Estimates from a network trained on simulations for real and hypothetical materials (not first-principles results).

[ML-r2SCAN+rVV10 with HSE06 band edges] hexagonal YGa2(11-20) on top of tetragonal LaOF(101) (remark: this method failed a lab check): n-type barrier height = 2.63 eV
[ML-r2SCAN+rVV10 with HSE06 band edges] body-centered tetragonal In(101) on top of tetragonal FeF2(101) (remark: this method failed a lab check): n-type barrier height = 1.88 eV
[ML-r2SCAN+rVV10 with HSE06 band edges] Fm-3m Pt(111) on R-3m Ba3Sb2S8(01-12) (remark: this method failed a lab check): n-type barrier height = 1.04 eV
[ML-r2SCAN+rVV10 with HSE06 band edges] hexagonal NbAu2(10-10) on top of hexagonal BN(0001) (remark: this method failed a lab check): n-type barrier height = 1.91 eV